Approximate values from a learned model (not first-principles results).

Calculations on the Pd(Bi) alloy at 800 K with ML-r²SCAN yield a free energy of segregation to grain boundaries of -0.38 eV.

With ML-r²SCAN, we obtain for Ba in Au at 600 K a free energy of segregation to grain boundaries of -1.63 eV.

Calculations on the Al(I) alloy at 550 K with ML-r²SCAN yield a free energy of segregation to grain boundaries of -1.79 eV.